| Crystal | Symmetry | Theory | 13 component of the elastic stiffness tensor in Voigt notation [GPa] |
|---|---|---|---|
| La3Mg2Ni4 | P6/mmm | ML-r2SCAN | 45 |
| K3Ac2NpGa4Te8S2 | P-1 | ML-r2SCAN+rVV10 | 18 |
| Er3(SeO3)4F | P6_3mc | ML-r2SCAN | 36 |
| CaSc2Mg6 | P6/mmm | ML-r2SCAN | 19 |
| PdAl8 | I4/mmm | ML-r2SCAN | 80 |
| RuC3O3Br2 | C2/m | ML-r2SCAN+rVV10 | 7 |
| Ta3Nb2Ru | Imma | ML-r2SCAN | 164 |
| La4Ni5Cu2 | P2/m | ML-r2SCAN | 58 |
| Ca4TiO5 | Cmcm | ML-r2SCAN+U and HSE06 | 69 |
| ScRh2 | P6_3/mmc | ML-r2SCAN | 125 |
| Sr5Np4Ga5Sb2As2 | Fmmm | ML-r2SCAN+rVV10 | 31 |
| Na3BN2 | P2_1/c | ML-r2SCAN | 32 |
| RhNbO4 | P-1 | ML-r2SCAN | 160 |
| BaCo2Si2O7 | Imm2 | ML-r2SCAN+U | 61 |
| NaCuIn4 | Cmcm | ML-r2SCAN | 35 |
| La2Pt6FeP | P6_3mc | ML-r2SCAN | 119 |